Properties predicted by machine learning (not simulated directly)

## AgZnGaS3 (Cm, #8)
ML-DFT-r2SCAN results
average electron effective mass: 0.198 mₑ

## monolayer h-BN on HfTe2
ML-r²SCAN+rVV10 with HSE06 band edges results
remark: this method failed a lab check
n-type Schottky barrier height: 3.75 eV

## CeSi4As12 (Im-3)
ML-DFT-r2SCAN results
incompressibility: 59 GPa

## Co3Au2 (I4/mmm, #139)
ML-r²SCAN+rVV10 results
plasma frequency ω_p: 6.32 eV